# Estimates from a network trained on simulations for real and hypothetical materials (not calculations)

When Ac3 Ga2 Zn3 (space group No. 63) is calculated with ML-r2SCAN, the dip position in the reflection spectrum is 628 nm.
We ran ML-r2SCAN on Ag1 Ge3 Te4 (space group No. 6) and found that its average volume per atom is 26.7 Å³ per atom.
We ran ML-r2SCAN on Al15 Cu3 Fe4 La2 Y12 (space group No. 160) and found that its interband imaginary permittivity ε″ at 2 eV is 21.3.
We ran ML-r2SCAN on Ag1 Ba2 Ge1 Pd6 (space group No. 12) and found that its elastic tensor component C33 is 123 GPa.
We ran ML-HSE06 on Ba3 C1 Ca3 F14 (space group No. 140) and found that its αel is 23.5 Å³ per formula unit.
We ran ML-r2SCAN on Ba2 Ca1 O3 (space group No. 71) (300 K) and found that its frequency at 90% cumulative lattice thermal conductivity is 276 cm-1.
When Cu1 Pt3 Sc3 (space group No. 44) is calculated with ML-r2SCAN, the saturation magnetization is 0.030 T.
When Br10 Ge2 I2 Mn2 U1 (space group No. 12) is calculated with ML-r²SCAN+rVV10, the energy separation to the next valence band of the same spin is 0.090 eV.
When Hf2 O9 Rb2 Si2 (space group No. 148) is calculated with ML-r²SCAN with spin–orbit coupling, the conduction-band spin splitting is 0.0 meV.
We ran ML-r2SCAN on CeYAl2O6 (space group R32) (at 300 K) and found that its thermal diffusivity of the lattice is 2.41 mm²/s.
When La2RuIr3 (space group P63/mmc) is calculated with ML-r2SCAN, the daylight transmittance of a 10 nm film is 15.6 %.
We ran ML-r2SCAN on Li2LaScGe2 (space group R3m) and found that its first-moment Debye temperature is 389 K.